Values estimated by a neural network for materials that may not exist.

Compound & Space group & Method & Optical dielectric constant \\
\hline
B2 Be2 O5 & Ima2 & ML-r2SCANh & 2.65 \\
O1 S2 Se1 Si1 Sr2 & C2/m & ML-r2SCAN and r2SCAN+rVV10 & 4.23 \\
LaCuOS (lanthanum copper oxysulfide) & P4/nmm & ML-hybrid DFT (HSE06) & 6.02 \\
Lu2 O4 Ra1 & Cmcm & ML-DFT (r2SCAN) & 4.13 \\
Pb8O13 & R-3 & ML-r2SCANh & 5.40 \\
Ag2 Cd1 S3 Se1 Sn1 & Cm & ML-r2SCAN and r2SCAN+rVV10 & 7.42 \\
Bi1 Br1 Ca1 S1 Te1 & C2/m & ML-DFT (r2SCAN) & 7.11 \\
F4 Mo1 N2 & P$\bar{1}$ & ML-hybrid DFT (HSE06) & 2.27 \\